Throughout this document, values are a machine-learned model's estimates of what the named functional would produce, not calculations or measurements. Some random noise has been added.

The value we adopt for the estimated r2SCAN+rVV10 relaxed interfacial work of separation of a film of Os(0001) on PdCoO2(01-12) (delafossite structure) with 10.2 atoms of B per square nanometre at the interface (remark: this method has passed no lab check, and failed one on pairs that react) is about 3.39 J/m2.
This section concerns the Sb(0001)/fluorite-type CaF2(111) junction incorporating 7.9 atoms/nm² of Cl (remark: this method failed a lab check: a work of adhesion's change between two substrates), whose work of separation in estimated r2SCAN+rVV10 is 0.33 J/m².
For reference, the estimated HSE06 neutral binding energy (referenced to the two isolated neutral defects, positive if pairing is favoured) for Ba at a site normally held by Si in the first coordination shell of the Ta_i defect in SiGe, ordered as zinc blende (the real alloy is random) is about 2.1 eV.
According to estimated HSE06, the trap binding energy (last interstitial only, all species neutral, positive if trapped) for germanium containing an interstitial Nb atom attached to the vacancy-dopant cluster Si3V equals about 3.4 eV.
Evaluating the work of separation (relaxed separated slabs minus the joined interface, per unit area, with the impurity on its preferred side) for the CuAu(101)/SnO2(101) (rutile structure) interface with H at 0.20 monolayer coverage (remark: not checked against measurements) with estimated r2SCAN gives 0.9 J/m2.
For an interface between Eu (bcc) and Ge(001) containing one Bi atom in place of a host Ge atom (remark: an idealized interface), the dopant segregation energy at the estimated r2SCAN level of theory is -1.69 eV.
The short answer is that the estimated HSE06 binding energy (energy released when two neutral defects form a neutral pair) for a complex of S occupying one Se site and Bi on the Se sublattice at nearest-neighbour separation in monolayer WSe2 is 0.2 eV.
Going by estimated r2SCAN, the relaxed film-substrate work of separation for an overlayer of Tl(0001) on SiO2(001) (α-cristobalite structure) with 0.17 ML of C at the buried interface (remark: not checked against measurements) should be 0.7 J/m2.
Estimated HSE06 puts the attachment energy (one extra neutral interstitial joining a neutral cluster, positive if bound) for the Fe interstitial held at a vacancy whose nearest neighbours include three Sb in silicon at 2.3 eV.
If estimated HSE06 is used for a substitutional In atom and an interstitial Au atom on neighbouring sites in Si (remark: all defects neutral), the resulting pairwise binding energy is about 0.9 eV.
The estimated HSE06 binding energy (cost of moving the two defects far apart, all species neutral) for an extra Zn atom between lattice sites directly beside Sb substituting for F in fluorite CaF2 is 3.5 eV.
